BaSiB5Ir5Ru2 (P-4m2, tetragonal), V_Ir⁰ center, Ir-rich; ML-r2SCAN; E_form: 2.82 eV
melt-quenched amorphous Nb-Ga-Si-O (cation ratio Nb:Ga:Si = 74:22:4); ML-r²SCAN+rVV10 (remark: a learned potential made the glass); elastic modulus (E): 67 GPa
Hf5IrBi2 (I4/mcm, tetragonal); ML-r2SCAN; predicted E_gap: 0.00 eV
calcium dihydride (Pnma, orthorhombic), Au_Ca center; ML-r²SCAN with HSE06 band edges (remark: further charges may be stable); (1+/0) donor level above the valence band: 1.86 eV
ordered Ge0.75Si0.25 (P-4m2, tetragonal), Ge vacancy (V_Ge) diffusion, path: the easiest; ML-HSE06 on a learned potential's paths; migration barrier: 0.40 eV
melt-quenched amorphous Hf-Zr-La-O (cation ratio Hf:Zr:La = 50:31:19); ML-r²SCAN with HSE06's shift (remark: a learned potential made the glass; this method failed a lab check); predicted Tauc gap: 5.31 eV
Tl(0001) contact to ML ZrNCl; ML-r²SCAN+rVV10; energy per unit area to separate the interface into unrelaxed slabs: 0.37 J/m2
TaCo5Be2(114) surface (P4/nmm, tetragonal); ML-RPBE; ΔE_H (RPBE): -0.67 eV
Sr4MgGa8CuRh6 (P1, triclinic); ML-r2SCAN; G: 28.4 GPa
melt-quenched amorphous Si0.31C0.69:H (42 at.% H, 2.309 g/cm3); ML-r²SCAN+rVV10 (remark: a learned potential made the glass); formation energy relative to the pure elements: 0.06 eV per atom
Er2Sc2Si6Te (P1); ML-r²SCAN+rVV10 (remark: 4f levels left out); predicted E_gap: 0.00 eV
BaPt2S3 (P41212, tetragonal), V_S center; ML-r²SCAN with HSE06 band edges (remark: further charges may be stable); (1+/0) donor level above the valence band: 0.35 eV
BaEu2Nb6O18 (Pnma); ML-HSE06; heat of formation: -3.01 eV per atom
CsHoHgTe3 (P-1, triclinic), B_i center, in the growth that favours it most; ML-r²SCAN+rVV10 with HSE06 band edges (remark: further charges may be stable); formation energy ΔEf with the Fermi level at the center of the bandgap: 3.25 eV
CsSn18Al6Se9O6 (P-31m); ML-r2SCAN; predicted E_gap: 0.00 eV
VFeI3Cl3 (Pmmm), at 300 K; ML-r²SCAN+U; isotopically pure κph: 1.37 W m⁻¹ K⁻¹
2L-TiHCl; ML-r²SCAN+rVV10 (remark: this method failed a lab check); W_sep: 0.256 J/m2
Sr2MnTiSe5 (Cmc21, orthorhombic); ML-r²SCAN+rVV10; predicted E_gap: 0.37 eV
a-Al2O3 with a CrTa metal gate, interfacial oxygen 7 nm⁻²; ML-r2SCAN (remark: a learned potential made the glass); work per unit area to separate the interface without relaxation: 2.03 J/m2
TiSi2(010) [Cmcm] on top of Ba2ZrO4(001) [I4/mmm]; ML-r²SCAN+rVV10 with HSE06 band edges (remark: this method failed a lab check); electron injection barrier: 0.59 eV
La2HfAgAs2PO9 (P63/mmc), (10-11) surface; ML-r2SCAN; specific surface energy: 0.80 J/m2
KScO2 (I-42d, tetragonal); ML-r2SCAN; bulk modulus K: 49.1 GPa
Sc3NiGe3(100) surface (P-43n, cubic); an ML model of the study of adsorption in HSE06 (starting from r²SCAN's structures); H adsorption energy (HSE06): -0.76 eV
InAlAs2(110)–PdAs2 interface; ML-r²SCAN with HSE06 band edges (remark: this method failed a lab check); electron injection barrier: 0.73 eV